These notes report only estimates from a machine-learned model of what the named methods would give, not calculations or measurements. Some random noise has been added.

For the segregation energy per dopant atom for Rh2Ge on Ge(111) with the Ni_i defect at the interface (remark: an idealized interface), the surrogate r2SCAN value is about -1.2 eV.
Note that the surrogate r2SCAN minimum segregation energy (interface minus semiconductor interior, at the most favourable site) for an extra Mo atom between lattice sites at the interface of SiGe(110) with an overlayer of Cu (remark: an idealized interface) is -1.6 eV.
In this work, the segregation energy (minimum dopant energy over interface sites minus its energy within the semiconductor) for Sn on the Ge sublattice in the interfacial region of Rh/Ge(110) (remark: an idealized interface) at the surrogate r2SCAN level is -0.7 eV.
Method: surrogate r2SCAN; property: bulk-to-interface segregation energy; structure: B on a host lattice site at the boundary between Si(110) and a film of WGe2 (MoSi2 type) (remark: an idealized interface); value: about -0.35 eV.
According to surrogate r2SCAN, the dopant segregation energy for an interface between ErSi and SiGe(001) containing one Ta atom in an interstitial position (remark: an idealized interface) equals about -2.1 eV.
System: substitutional N placed at the HfN-on-SiGe(110) interface (remark: an idealized interface); functional: surrogate r2SCAN; segregation energy (negative when the best interface site is more stable than a site inside the semiconductor): -2.39 eV.
According to surrogate r2SCAN, the best-site segregation energy (interface minus semiconductor interior) for a single vanadium interstitial at the interface between SrSi and SiGe(110) (remark: an idealized interface) equals -1.37 eV.
The surrogate r2SCAN bulk-to-interface segregation energy for interstitial Fe at the boundary between Si(111) and a film of Cr (remark: an idealized interface) is -2.9 eV.
With the surrogate r2SCAN functional, the energy of segregation (dopant at the optimal interface site minus dopant in the semiconductor) for the Al-on-Si substitution at the NbIr/Si(001) interface (remark: an idealized interface) works out to about -1.8 eV.
Surrogate r2SCAN puts the dopant segregation energy for the Hf4CuSi4/Si(001) heterointerface hosting interstitial F (remark: an idealized interface) at about -1.4 eV.
Within surrogate r2SCAN, the interface segregation energy (referenced to the dopant inside the semiconductor, negative if the best interface site attracts it) for the Al_Si substitutional defect sitting between the Nb3Ge film and the Si(001) surface (remark: an idealized interface) comes to -1.4 eV.
Modelling Be at a site normally held by Si at the boundary between Si(001) and a film of Rh2Ge (remark: an idealized interface) with surrogate r2SCAN, one finds that the interfacial segregation energy (energy at the preferred interface site, taking the semiconductor interior as zero) is -2.0 eV.
The surrogate r2SCAN best-site segregation energy for an interstitial Co atom at the interface that SiGe(110) forms with Lu (remark: an idealized interface) is about -1.81 eV.
For Al on the Si sublattice placed at the AuGa (relaxed from COD 9008926)-on-SiGe(110) interface (remark: an idealized interface), the best-site segregation energy at the surrogate r2SCAN level of theory is -0.8 eV.
If surrogate r2SCAN is used for the Cu_i defect at the Ir/SiGe(110) interface (remark: an idealized interface), the resulting energy of segregation (dopant at the optimal interface site minus dopant in the semiconductor) is -2.4 eV.
This section concerns the Bi_Si substitutional defect at the Si(001) face beneath a layer of amorphous Lu0.8Ti0.2O1.6 (remark: an idealized interface; a learned potential made the glass), whose solute segregation energy (energy with the dopant at its preferred interface site less that with it in the semiconductor) in surrogate r2SCAN is about 0.3 eV.
